Surrogate-model predictions

At the estimated r2SCAN+rVV10 level, Fm-3m Ac(100) on I-4 Ni3P(110) shows a work of separation of 2.72 J/m².
According to estimated r2SCAN+rVV10, orthorhombic CaBr2 (010) on top of tetragonal PbF4 (001) has a work of separation of 0.56 J/m².
According to estimated r2SCAN+rVV10, orthorhombic SiSe2 (110) on top of orthorhombic CuSbS2 (001) has a work of separation of 0.22 J/m².
At the estimated r2SCAN+rVV10 level, Fd-3m Si(111) on C2/c BiO2(001) shows a work of separation of 3.66 J/m².
At the estimated r2SCAN+rVV10 level, monoclinic Gd3BiO3 (100) on top of tetragonal SrWO4 (001) shows a work of separation of 1.07 J/m².
At the estimated r2SCAN+rVV10 level, Mn5Si3-type Ti5Si3 (10-10) on top of body-centered cubic Li (100) shows a work of separation of 1.86 J/m².
At the estimated r2SCAN+rVV10 level, trigonal SiTe2 (10-10) on top of rhombohedral NaInS2 (10-11) (remark: this method failed a lab check: work of separation) shows a work of separation of 0.26 J/m².
According to estimated r2SCAN+rVV10, Ag(111) on CaCO3(10−14) (calcite structure) (remark: this method failed a lab check: a work of adhesion's change between two substrates) has a work of separation of 0.53 J/m².
At the estimated r2SCAN+rVV10 level, bct In (101) on top of trigonal Er2O2Se (0001) (remark: this method failed a lab check: work of separation) shows a work of separation of 0.69 J/m².
At the estimated r2SCAN+rVV10 level, trigonal Mg3Nb6O11 (01-12) on top of cubic NbRuSb (110) shows a work of separation of 2.17 J/m².
According to estimated r2SCAN+rVV10, orthorhombic PtGe2 (101) on top of cubic CoSi (110) has a work of separation of 2.31 J/m².
At the estimated r2SCAN+rVV10 level, cubic Ir3Ge7 (110) on top of rhombohedral KYS2 (10-14) (remark: this method failed a lab check: work of separation) shows a work of separation of 0.84 J/m².
According to estimated r2SCAN+rVV10, monoclinic Pt3Si (10-1) on top of tetragonal Zr3Si (110) has a work of separation of 5.09 J/m².
According to estimated r2SCAN+rVV10, Pm-3n Cr3Si(110) on Fm-3m TiC(100) has a work of separation of 4.17 J/m².
According to estimated r2SCAN+rVV10, cubic TiN (100) on top of cubic CoO (100) (remark: this method failed a lab check: work of separation) has a work of separation of 3.23 J/m².
At the estimated r2SCAN+rVV10 level, CaCu5-type YCo5 (0001) on top of trigonal TiSe2 (0001) shows a work of separation of 1.75 J/m².
At the estimated r2SCAN+rVV10 level, Fm-3m Ca(110) on P6/mmm YSi2(10-10) shows a work of separation of 1.68 J/m².
According to estimated r2SCAN+rVV10, columbite-type CaNb2O6 (100) on top of orthorhombic Ge2ON2 (100) has a work of separation of 1.55 J/m².
According to estimated r2SCAN+rVV10, tetragonal LaOCl (001) on top of orthorhombic PdP2O6 (010) has a work of separation of 0.31 J/m².
According to estimated r2SCAN+rVV10, cubic PdCu3 (110) on top of cubic LaNi2 (110) has a work of separation of 3.75 J/m².
At the estimated r2SCAN+rVV10 level, hexagonal Hf2S (10-12) on top of tetragonal MgSiAs2 (110) (remark: this method failed a lab check: work of separation) shows a work of separation of 2.59 J/m².
At the estimated r2SCAN+rVV10 level, hexagonal CdSe (0001)A on top of trigonal CaZn2As2 (10-11) shows a work of separation of 0.55 J/m².
According to estimated r2SCAN+rVV10, Fm-3m Rb2SnCl6(111) on P-3m1 CaZn2P2(0001) has a work of separation of 0.34 J/m².
At the estimated r2SCAN+rVV10 level, tetragonal CoPt (101) on top of tetragonal Hf2Si (211) shows a work of separation of 4.27 J/m².
According to estimated r2SCAN+rVV10, face-centered cubic Pt (110) on top of FeB-type TiB (001) has a work of separation of 5.65 J/m².
At the estimated r2SCAN+rVV10 level, tetragonal CaMoO4 (001) on top of rhombohedral MgCN2 (01-12) shows a work of separation of 0.64 J/m².
According to estimated r2SCAN+rVV10, tetragonal AgAlS2 (101) on top of α-Li2O (111) has a work of separation of 0.42 J/m².
At the estimated r2SCAN+rVV10 level, hexagonal NiSb (10-10) on top of B1 TbTe (100) shows a work of separation of 1.09 J/m².
According to estimated r2SCAN+rVV10, Fd-3m LaRu2(111) on P-3m1 CaMg2N2(0001) (remark: this method failed a lab check: work of separation) has a work of separation of 1.38 J/m².
According to estimated r2SCAN+rVV10, tetragonal Pt2Si (112) on top of orthorhombic ZrGe2 (021) has a work of separation of 2.34 J/m².
According to estimated r2SCAN+rVV10, trigonal Li2ZrF6 (10-10) on top of rhombohedral InF3 (0001) has a work of separation of 0.44 J/m².
According to estimated r2SCAN+rVV10, rhombohedral PdCoO2 (0001) on top of α-GaF3 (0001) (remark: this method failed a lab check: work of separation) has a work of separation of 2.21 J/m².